Predictions of a model fitted to DFT for known or invented materials (not first-principles results)

AlRh4Zn2Sn (R-3m, No. 166) was studied in ML-DFT-r2SCAN, where its free-carrier plasma frequency equals 4.8 eV.

Within ML-r²SCAN+rVV10, amorphous Si0.31Zn0.29Nb0.3Te0.1O1.86 (remark: a learned potential made the glass) is found to have a ΔEf of -2.4 eV per atom.

K2LiVO4 (Cmc2_1, No. 36) was studied in ML-DFT-r2SCAN (remark: without LO-TO splitting), where its highest phonon wavenumber at q = 0 (without LO–TO splitting) equals 902 1/cm.

Within ML-DFT-r2SCAN, the SiOs–a-HfO2 interface (remark: a learned potential made the glass) is found to have an ideal work of separation with unrelaxed surfaces of 1.9 J m⁻².

Within ML-r²SCAN+rVV10, amorphous SiZrAlOxNy (Si:Zr:Al = 77:14:9, O:N = 46:54) (remark: a learned potential made the glass) is found to have a ΔEf of -2.0 eV per atom.

Within ML-r²SCAN+rVV10, the Cmcm CsCuO (110)/F-43m SiGe (110) interface (remark: this method failed a lab check) is found to have a W_sep of 0.4 J m⁻².

Co0.72W0.02B0.26 glass was studied in ML-DFT-r2SCAN (remark: a learned potential made the glass; the modulus is about 15% above a fully relaxed glass's), where its tensile modulus equals 197 GPa.

Within ML-DFT-r2SCAN, the (001) ZnSb2Se2S2 surface (C2, No. 5) is found to have a VBM depth below vacuum of 5.5 eV.

Within ML-r²SCAN, from the Fermi surface, Rh2Cr (P-62m, No. 189) is found to have a mean plasma frequency of 3.3 eV.

1L-HfS2 supported on Cd (10-10) was studied in ML-r²SCAN+rVV10, where its work of separation without relaxation equals 0.4 J m⁻².

Within ML-r²SCAN with hybrid band edges, a film of a-Si0.6Ho0.4O1.8 on GaN (remark: a learned potential made the glass; this method failed a lab check; 4f levels left out) is found to have a ΔEc (Si0.6Ho0.4O1.8 relative to GaN) of 3.1 eV.

Within ML-r²SCAN+U, BaDyCu4O7 (P1) is found to have a compression modulus of 122 GPa.